ML estimates for possibly hypothetical materials (not simulated directly):

Calculations on CaF2 (Pnnm) (at 300 K) with ML-r2SCAN+rVV10 yield a percentage of the inverse lifetime of heat-carrying phonons due to four-phonon collisions of 17.6.

Calculations on Na6CuAl4O10 (P-1) (for T = 300 K) with ML-r²SCAN yield a percentage of the inverse lifetime of heat-carrying phonons due to four-phonon collisions of 14.6.

Calculations on BaMg5P4 (P-3m1) (for T = 300 K) with ML-r2SCAN+rVV10 yield a percentage of the inverse lifetime of heat-carrying phonons due to four-phonon collisions of 14.1.

With ML-r²SCAN, we obtain for Ca3Sc7AuO14 (P1) (for T = 300 K) a percentage of the inverse lifetime of heat-carrying phonons due to four-phonon collisions of 9.4.

Calculations on Cu4Sn2Hg3S9 (P21) (for T = 300 K) with ML-r2SCAN+rVV10 yield a percentage of the inverse lifetime of heat-carrying phonons due to four-phonon collisions of 26.8.

Calculations on BaCaFeF7 (P2/c) (for T = 300 K) with ML-r2SCAN+U yield a percentage of the inverse lifetime of heat-carrying phonons due to four-phonon collisions of 19.4.

Calculations on Cd2CoGe2AsP6 (I4/m) (for T = 300 K) with ML-r²SCAN yield a percentage of the inverse lifetime of heat-carrying phonons due to four-phonon collisions of 10.0.

With ML-r²SCAN, we obtain for alpha-La2S3 (for T = 300 K) a percentage of the inverse lifetime of heat-carrying phonons due to four-phonon collisions of 4.56.

Calculations on Al4CoCu2Te3O18 (I212121) (for T = 300 K) with ML-r2SCAN+U yield a percentage of the inverse lifetime of heat-carrying phonons due to four-phonon collisions of 3.73.

Calculations on YZnAsS (R-3m) (for T = 300 K) with ML-r2SCAN+rVV10 yield a percentage of the inverse lifetime of heat-carrying phonons due to four-phonon collisions of 7.5.

Calculations on SrLaGaTiO6 (C2/c) (at 300 K) with ML-r²SCAN yield a percentage of the inverse lifetime of heat-carrying phonons due to four-phonon collisions of 11.9.

Calculations on CuTa2O6 (Cmmm) (for T = 300 K) with ML-r2SCAN+U yield a percentage of the inverse lifetime of heat-carrying phonons due to four-phonon collisions of 10.7.